Estimates for ideal, clean interfaces

Crystal, Theory, Work of separation [J m-2]
gallium arsenide (110) [F4̄3m] deposited on potassium phosphide (101̄0) [P6₃/mmc], ML-r2SCAN+rVV10, 0.49
Pd₃S(110) [Cmcm] deposited on PrPt₂(110) [Fd3̄m], ML-r2SCAN+rVV10, 3.29
SrTl(100) [Pm3̄m] deposited on niobium(110) [Im3̄m], ML-r2SCAN+rVV10, 2.32
aluminum antimonide (110) [F4̄3m] deposited on rhodium(III) oxide (010) [Pbcn], ML-r2SCAN+rVV10, 2.59